Estimated by a model fitted to DFT

Compound; Symmetry; Case; Theory; Remark; Result
SiC; P63mc; mobile interstitial As in the +1 charge state, 4H; ML-r2SCAN; -; activation energy for migration 2.2 eV
baddeleyite-type HfO2; -; nearest-neighbor pair of tungsten on the hafnium site and a tungsten atom occupying a hafnium site; ML-predicted HSE06; shallow levels aren't counted; ε(+2/+1) above the valence band maximum 3.28 eV